Values estimated by a neural network for known or invented materials (not calculations):

BaNi3As2 (C2/m) / ML-r2SCAN meta-GGA / Drude plasma frequency 2.84 eV
MnCuBaSe3 (Cmcm), (001)-oriented surface / ML-r²SCAN+rVV10 / electron work function 4.66 eV
amorphous Si77Mg23 oxynitride with 8% N / ML-r2SCAN meta-GGA (remark: a learned potential made the glass) / energy of formation -2.73 eV per atom
amorphous SiO2/HfO2 with an oxide layer of 75% Na and 25% Tb / ML-r2SCAN meta-GGA (remark: a learned potential made the glass; this method failed a lab check; the HfO2 is largely crystalline) / ΔVT -1.353 V